Neural-network predictions for real and hypothetical materials (not calculations):

Compound & Space group & Theory & Estimated least direct gap with spin-orbit coupling [eV] \\
\hline
orthorhombic ordered CdTe₀.₇₅S₀.₂₅ & Pmm2, no. 25 & ML-GW (G₀W₀@r²SCAN) & 1.4 \\
Li2AcAlReN5 & Pmn21 & ML-HSE06 & 3.1 \\
monoclinic Li₃PaSn₂Se₆ & C2/m, no. 12 & ML-r²SCAN+rVV10 & 0.9 \\
rhombohedral Na₆GdTl₉Cl₂₄ & R3̄m, no. 166 & ML-r²SCAN+rVV10 & 2.4 \\
Ca3Pu2TcBr18 & P-31m & ML-r²SCAN+rVV10 & 0.6 \\
orthorhombic Na₁₅Li₅Ti₈Rh₄Se₃₂ & Amm2, no. 38 & ML-r²SCAN+rVV10 & 0.8 \\
rhombohedral Sr₄O₃S & R3̄m, no. 166 & ML-HSE06 & 4.1 \\
TlCuHfSe2S & Cmcm & ML-r2SCAN & 0.8 \\
rhombohedral PH₄YbBr₃ & R3, no. 146 & ML-r2SCAN & 0.4 \\
cubic Ca₂FePdH₆ & Fm3̄m, no. 225 & ML-r2SCAN & 0.8 \\
Ba3V3Cr2As3O21 & C2/m & ML-r2SCAN & 1.6 \\
Rb3BiCl6 & P21/c & ML-r²SCAN+rVV10 & 3.5 \\
GdBe3SiB7O17 & Fd-3 & ML-r2SCAN & 4.7 \\
FrLaZnO3 & Cmcm & ML-HSE06 & 4.0 \\
monoclinic Cs₆SrNpTe₃Br₂₄ & C2/c, no. 15 & ML-r²SCAN+rVV10 & 1.3 \\
rhombohedral MoCd₂GaO₆ & R3, no. 146 & ML-HSE06 & 1.7 \\